Estimates for ideal, clean interfaces

- cubic RuAl(111) on a hexagonal TaB2(0001) substrate: ML-predicted r2SCAN+rVV10 work of separation 5.3 J/m²